Surrogate-model predictions

surrogate r²SCAN+rVV10 gives the CuAu(101)/Zr-terminated Zr2SnC(0001) (211 MAX type) interface (remark: this method has passed no lab check, and failed one on pairs that react) a reversible work per unit area to separate the interface into two free surfaces of 3.75 J/m2.
surrogate r²SCAN+rVV10 predicts that a Pm-3m Ca3SnO(110)/P4_2/mmc PtS(101) stack has a work per unit area to separate the interface into two free surfaces of 1.75 J/m2.
surrogate r²SCAN+rVV10 gives Pm-3m TiIr3(100) on Fddd RuAl2(111) (remark: this method failed a lab check: work of separation) a work per unit area to separate the interface into two free surfaces of 4.49 J/m2.
surrogate r²SCAN+rVV10 gives a Cmc2_1 MoP2(010)/P6_3mc GaN(10-10) stack (remark: this method failed a lab check: work of separation) a work per unit area to separate the interface into two free surfaces of 2.16 J/m2.